Pnma LaRhO3(100) on I4mm Pb2ZrTiO6(110) [perovskite (100)]; ML-r2SCAN+rVV10 with HSE06 band edges; barrier height for holes going from LaRhO3 to Pb2ZrTiO6: 0.59 eV
CdCu2GeS3Se [Cm, No. 8], H at an interstitial site; an ML model of the study of a defect (r2SCAN, against HSE06's band edges) (remark: further charges may be stable); mid-gap defect formation energy in the most favourable chemical-potential limit: 1.57 eV
B7C2Mn12Ta4 [R-3m, No. 166]; ML-r2SCAN, quasi-harmonic to first order; average linear CTE at 300 K (r2SCAN): 7.1 ppm/°C
film of bcc Mo(100) on spinel Mg2GeO4(110), lattice match 2; ML-r2SCAN+rVV10 (remark: this method failed a lab check); work per unit area to separate the interface into two free surfaces: 2.59 J m⁻²
V6Mg7 [R-3m], neutral V vacancy, V-rich; ML-r²SCAN; formation energy: 1.19 eV
Co2Hf5 [C2/c, No. 15]; ML-r²SCAN; shear modulus G: 41.0 GPa
CuGe3InS5 [C2], In on Ge's site; ML-HSE06 (remark: further charges may be stable); charge-state transition level (1+/0) referenced to the VBM: 0.58 eV
strontium hexafluoroplumbate [P3m1, No. 156]; ML-r2SCAN+U; formation energy: -2.91 eV per atom
film of Au3In on BeTe(110); ML-r2SCAN with HSE06 band edges (remark: this method failed a lab check); Schottky barrier Φn: 1.87 eV
antiperovskite Ti3AlN(110)/rhombohedral TlBiS2(0001) interface; ML-r2SCAN+rVV10 with HSE06 band edges (remark: this method failed a lab check); Schottky barrier Φn: -0.47 eV
La(001) on SiO2(101) (α-cristobalite structure); ML-r2SCAN+rVV10 (remark: this method failed a lab check); reversible work per unit area to separate the interface into two free surfaces: 0.56 J m⁻²
AlBe3Ge3N15 [R3, No. 146]; ML-r2SCAN, quasi-harmonic to first order; average linear CTE at 300 K (r2SCAN): 3.0 ppm/°C
P212121 BeO2H2(001) on P21/m V2O5(001); ML-r2SCAN+rVV10 (remark: this method failed a lab check); work per unit area to separate the interface into two free surfaces: 0.36 J m⁻²
AgAl4Si3Sr2 [P-4m2, No. 115]; ML-r²SCAN; formation energy: -0.28 eV per atom
cubic Gd2O3(110) deposited on cubic MnS(100); ML-r2SCAN+rVV10 with HSE06 band edges (remark: 4f levels left out); barrier height for holes going from Gd2O3 to MnS: -2.72 eV
Cu(110)–monolayer SnS interface; ML-r2SCAN+rVV10; work per unit area to rigidly separate the interface: 1.42 J m⁻²
La2RuSr [R3m, No. 160]; ML-r²SCAN; predicted VBM–CBM gap: 0.00 eV
Bi35Se6Ti2 [Pmmm, No. 47]; ML-r2SCAN+rVV10; K0: 35.4 GPa
IrSc(010) slab [Pnma, No. 62]; an ML model of the study of adsorption in HSE06+D4 (starting from r2SCAN's structures); adsorption energy ΔE_S calculated with HSE06+D4: -2.85 eV
amorphous Si0.48B0.28Na0.24Ox; ML-r²SCAN (remark: a learned potential made the glass); εs: 4.83
Ba7Cl2H12 [P-6, No. 174]; ML-GW (G0W0 from r2SCAN); predicted VBM–CBM gap: 5.44 eV
brownmillerite Ba2In2O5(100) deposited on spinel MgSc2S4(110); ML-r2SCAN+rVV10 with HSE06 band edges; barrier height for holes going from Ba2In2O5 to MgSc2S4: 0.43 eV
Li13P2At2SeN [I41md], S on P's site, in the growth that favours it most; ML-r2SCAN with HSE06 band edges (remark: further charges may be stable); defect formation energy at mid-gap: 0.08 eV
film of PtCoO2 on α-Ga2O3(0001); ML-r2SCAN with HSE06 band edges (remark: this method failed a lab check); Schottky barrier Φn: 3.01 eV